Output of a DFT surrogate (not simulated directly):

When amorphous silicon strontium oxide (Si$_{0.62}$Sr$_{0.38}$O$_{1.62}$) is calculated with an ML model of a learned potential, the ρ is 3.21 g/cm³. When Pt$_{3}$Sn (111)/B-terminated YB$_{2}$ (0001) is calculated with ML-r²SCAN+rVV10 (remark: this method failed a lab check), the work of separation is 3.82 J m-2. We ran ML-r²SCAN on a neutral Sc vacancy in TaVSc [Cmcm] (Sc-rich) and found that its ΔE$_{f}$ is 2.71 eV. When FrSrMn2ZnF9 [Pm] is calculated with ML-r²SCAN+U, the hole effective mass is 14.3 m0. When the Mo (100)–1L WSSe (Se side down) interface is calculated with ML-r²SCAN+rVV10 with HSE06 band edges (remark: this method failed a lab check), the barrier height Φ$_{Bn}$ is 0.78 eV. When La$_{7}$Zn$_{9}$In$_{6}$Sn$_{2}$ [R$\bar{3}$m, #166] is calculated with ML-r²SCAN, the shear modulus of elasticity is 37.6 GPa. When the cubic GaN (110)/cubic PbTe (100) interface is calculated with ML-r²SCAN+rVV10 (remark: this method failed a lab check), the work of separation is 0.79 J m-2. We ran ML-HSE06 + spin-orbit coupling on Ge/In0.5Al0.5As0.5625P0.4375 on GaAs(001) (remark: this method failed a lab check) and found that its conduction-band edge of In$_{0.5}$Al$_{0.5}$As$_{0.5625}$P$_{0.4375}$ above that of Ge is 0.21 eV.